Rough figures, taken from calculations and perturbed at random

According to approximate HSE06, the Sc-on-Hf substitution with Y occupying one Hf site as its nearest neighbour in HfO2 (space group Pca21) (remark: the host may rearrange around Sc_Hf–Y_Hf(0)) has a ε(0/-2) referenced to the valence band edge of 1.39 eV.

According to approximate DFT (r2SCAN), vanadium diffusing interstitially in 4H-silicon carbide (space group P63mc) (doubly positive, unpaired electrons: 3) has a migration barrier within the (0 0 1) plane of 3.52 eV.

According to approximate HSE06, a C_Si substitution next to S at a Si site in silicon has a +1/0 charge-state transition energy above the VBM of 0.52 eV.

At the approximate HSE06 level, the C_O-Ca_Zr pair in monoclinic ZrO2 (remark: the host may rearrange around Ca_Zr(0)) shows a binding energy (positive if they attract) (between neutral defects) of 4.36 eV.